# Learned estimates of DFT results for known or invented materials

Compound & Space group & Theory & Estimated electronic band gap [eV] \\
\hline
Ca$_8$Zr$_5$In$_2$Si$_4$C & C2, monoclinic & ML-DFT-HSE06 & 0.00 \\
NiGeS3 & C2221 & ML-DFT-HSE06 & 2.32 \\
silver niobium vanadium sulfide Ag$_{15}$Nb$_2$V$_3$S$_{20}$ & P$\bar{4}$2m, tetragonal & ML-DFT-HSE06 & 1.81 \\
H$_{10}$C$_{11}$N$_4$ & Cmce, orthorhombic & ML-DFT-HSE06 & 3.92 \\
K$_2$Tl$_2$As$_2$Se & C2/m, monoclinic & ML-DFT-HSE06 & 0.27 \\
Ca$_2$GeSe$_3$ & P$\bar{3}$m1, trigonal & ML-DFT-HSE06 & 2.29 \\
Al$_{32}$CSb$_{31}$ & P$\bar{4}$3m, cubic & ML-DFT-HSE06 & 0.00 \\
C$_6$H$_{20}$Cl$_4$N$_4$ & C2/m, monoclinic & ML-DFT-HSE06 & 5.72 \\
In$_3$ThO$_5$P & P$\bar{3}$m1, trigonal & ML-DFT-HSE06 & 1.23 \\
rubidium indium tin antimonide RbIn$_3$SnSb$_2$ & P4$_2$/mmc, tetragonal & ML-DFT-HSE06 & 0.00 \\
FeCo$_2$As$_4$S$_8$ & C2/c, monoclinic & ML-HSE06 with spin-orbit coupling & 1.54 \\
Rb$_2$Cr$_2$B$_2$P$_4$O$_{16}$(OH)$_2$ & P$\bar{1}$, triclinic & ML-DFT-HSE06 & 5.22 \\